Estimated by a model fitted to DFT

1. F-43m AlAs(111)A on P-3m1 CaCd2Sb2(0001): ML-predicted r2SCAN+rVV10 work of separation 0.9 J m⁻²
2. cubic VTc(100) deposited on trigonal Ni2In3(0001): ML-predicted r2SCAN+rVV10 work of separation 3.1 J m⁻²
3. tetragonal BaNb7O9(001) deposited on tetragonal Ba2ZrO4(110): ML-predicted r2SCAN+rVV10 (remark: this method failed a lab check: work of separation) work of separation 1 J m⁻²
4. hexagonal SrPd5(11-21) deposited on cubic LuRh2(111): ML-predicted r2SCAN+rVV10 work of separation 3.6 J m⁻²
5. rhombohedral CuGaO2(01-12) deposited on cubic KMnF3(100): ML-predicted r2SCAN+rVV10 work of separation 1.2 J m⁻²
6. Pm-3m HoRh(110) on R-3c GaF3(01-12): ML-predicted r2SCAN+rVV10 (remark: this method failed a lab check: work of separation) work of separation 1.9 J m⁻²
7. hexagonal MoC(11-20) deposited on monoclinic Cu6Sn5(001): ML-predicted r2SCAN+rVV10 work of separation 2.8 J m⁻²
8. tetragonal BaTiO3(100) deposited on monoclinic ZnAs2(100): ML-predicted r2SCAN+rVV10 work of separation 0.6 J m⁻²
9. orthorhombic Ag3Sn(100) deposited on hexagonal Zr3Al3C5(0001): ML-predicted r2SCAN+rVV10 work of separation 2.1 J m⁻²
10. tetragonal Ni3P(101) deposited on trigonal BaMg2Bi2(0001): ML-predicted r2SCAN+rVV10 (remark: this method failed a lab check: work of separation) work of separation 1.7 J m⁻²
11. tetragonal Sn(100) deposited on rhombohedral BaSiF6(11-20): ML-predicted r2SCAN+rVV10 (remark: this method failed a lab check: work of separation) work of separation 0.3 J m⁻²
12. Fm-3m DyH2(110) on F-43m GaN(110): ML-predicted r2SCAN+rVV10 (remark: this method failed a lab check: work of separation) work of separation 1.9 J m⁻²
13. hexagonal Ru(0001) deposited on orthorhombic SrGd2O4(001): ML-predicted r2SCAN+rVV10 (remark: this method failed a lab check: work of separation) work of separation 1.6 J m⁻²
14. tetragonal MnGa(001) deposited on GaSe(0001) [P-6m2]: ML-predicted r2SCAN+rVV10 (remark: this method failed a lab check: work of separation) work of separation 1 J m⁻²
15. hexagonal FeSn(10-10) deposited on orthorhombic VB(010): ML-predicted r2SCAN+rVV10 work of separation 3.3 J m⁻²
16. cubic Pb(111) deposited on tetragonal IrO2(100): ML-predicted r2SCAN+rVV10 work of separation 2.1 J m⁻²
17. hexagonal CuS(0001) deposited on trigonal Sc2C(01-11): ML-predicted r2SCAN+rVV10 work of separation 3.4 J m⁻²
18. P4/mmm Sr2Nb5O9(001) on R-3m Bi(01-12): ML-predicted r2SCAN+rVV10 work of separation 0.8 J m⁻²
19. cubic YPt3(110) deposited on cubic Rb2Se(110): ML-predicted r2SCAN+rVV10 (remark: this method failed a lab check: work of separation) work of separation 1.5 J m⁻²
20. P63/mmc Nb2AlC(0001) on Pnma LaInO3(100): ML-predicted r2SCAN+rVV10 (remark: this method failed a lab check: work of separation) work of separation 3.3 J m⁻²
21. cubic ScAl3(100) deposited on rhombohedral Ba3V2O8(0001): ML-predicted r2SCAN+rVV10 (remark: this method failed a lab check: work of separation) work of separation 0.5 J m⁻²
22. tetragonal HfO2(001) deposited on tetragonal LiOH(001): ML-predicted r2SCAN+rVV10 work of separation 0.7 J m⁻²
23. Pm-3n V3Ge(111) on R-3m RbDyO2(0001): ML-predicted r2SCAN+rVV10 (remark: this method failed a lab check: work of separation) work of separation 0.5 J m⁻²
24. tetragonal ZnAl2Se4(100) deposited on orthorhombic CaTiO3(010): ML-predicted r2SCAN+rVV10 work of separation 0.4 J m⁻²
25. cubic HfRu(111) deposited on cubic Cu(100): ML-predicted r2SCAN+rVV10 work of separation 3.6 J m⁻²
26. cubic NiAl(110) deposited on rhombohedral RbSmSe2(10-14): ML-predicted r2SCAN+rVV10 (remark: this method failed a lab check: work of separation) work of separation 0.7 J m⁻²
27. cubic NbIr3(100) deposited on cubic LaBi(100): ML-predicted r2SCAN+rVV10 work of separation 2.7 J m⁻²
28. hexagonal TaB2(10-12) deposited on orthorhombic ScSi(010): ML-predicted r2SCAN+rVV10 work of separation 2.6 J m⁻²
29. hexagonal CuS(0001) deposited on trigonal MgCl2(0001): ML-predicted r2SCAN+rVV10 (remark: this method failed a lab check: work of separation) work of separation 0.4 J m⁻²
30. cubic YN(100) deposited on tetragonal KAlF4(001): ML-predicted r2SCAN+rVV10 work of separation 0.4 J m⁻²
31. Pnma GeS(100) on Fm-3m LiCl(100): ML-predicted r2SCAN+rVV10 work of separation 0.3 J m⁻²
32. Pm-3m NdZn(110) on Pnma Ca2SiO4(010): ML-predicted r2SCAN+rVV10 (remark: this method failed a lab check: work of separation) work of separation 1.3 J m⁻²